Predictions of a model fitted to DFT for materials that may not exist

When CoAsP (P2₁/c) is calculated with ML-r2SCAN, the shear modulus is 125 GPa.

When ML GeS/V(110) is calculated with ML-r2SCAN+rVV10 with HSE06 band edges (remark: this method failed a lab check), the electron barrier is 1.2 eV.

We ran ML-r2SCAN, quasi-harmonic to first order on ScNiGe (P63mc) and found that its mean linear thermal expansion at 300 K by r2SCAN is 12 10⁻⁶/K.

When ML GeS/TiTe₂ is calculated with ML-r2SCAN+rVV10, the unrelaxed work of separation is 0.3 J/m².

We ran ML-r2SCAN and r2SCAN+rVV10 on BaPbW₃Se₆S₂ (C2/c) and found that its static permittivity is 17.

We ran an ML model of a dielectric-dependent hybrid + spin-orbit coupling on the interface of KTaₓSb₁₋ₓO₃ (x = 0.25) with AgTaₓNb₁₋ₓO₃ (x = 0.25), pseudomorphic on SrZr₀.₇₅Sn₀.₂₅O₃(001) (remark: this method failed a lab check) and found that its hole barrier from the first layer into the second is -0.9 eV.

When the BaSO₄(100) (baryte structure)–Au(111) interface is calculated with ML-r2SCAN+rVV10 with HSE06 band edges, the electron barrier is 4.1 eV.

We ran ML-GW (G0W0@r2SCAN) on ZnPt(CN)₄ (zinc platinocyanide) (P4₂/mcm) and found that its estimated band gap is 7.3 eV.